Surrogate-model predictions

[ML-HSE06] hexagonal La2O3 in P-3m1, N at an interstitial site adjacent to K occupying one La site (remark: shallow levels aren't counted): E_C − ε(+3/+1) = 4.24 eV
[ML-HSE06] α-Al2O3, Lu at a site normally held by Al with one Fe atom in place of a host Al atom as its nearest neighbour (remark: shallow levels aren't counted): distance of the 0/-1 level below the conduction band = 3.92 eV
[ML-HSE06] HfZrO4 in Pc, nearest-neighbor pair of Re substituting for Hf and F substituting for O, an ordered alloy (remark: shallow levels aren't counted): energy of the -2/-4 transition below the conduction band bottom = 0.3 eV
[surrogate HSE06] C in Fd-3m, single Fe interstitial immediately neighbouring Ge occupying one C site (remark: shallow levels aren't counted): 0/-1 level below the conduction band minimum = 0.92 eV
[ML-estimated HSE06] β-Ga2O3, complex of a germanium atom occupying a gallium site and interstitial chlorine (remark: shallow levels aren't counted): transition level below conduction band (+1/0) = 1.12 eV
[ML-HSE06] zinc-blende SiGe, B at a Si site next to F substituting for Si, an ordered alloy (remark: shallow levels aren't counted): transition level below conduction band (0/-1) = 0.2 eV
[surrogate HSE06] bulk hexagonal BN, complex of a vacancy left by a missing N atom and the La_B substitutional defect at nearest-neighbour separation (remark: shallow levels aren't counted): E_C − ε(+2/+1) = 5.2 eV
[surrogate HSE06] wurtzite AlN, nearest-neighbor pair of a K atom at an interstitial site and Mg in place of one Al atom (remark: shallow levels aren't counted): transition level below conduction band (+1/0) = 5.34 eV
[estimated HSE06] monoclinic HfO2 in P21/c, Mn_Hf-Fe_i complex (remark: shallow levels aren't counted): +5/+4 level below the conduction band minimum = 5.55 eV
[ML-HSE06] CaF2 in Fm-3m, nearest-neighbour pair of the K interstitial and W occupying one Ca site (remark: shallow levels aren't counted): transition level below conduction band (+2/+1) = 3.26 eV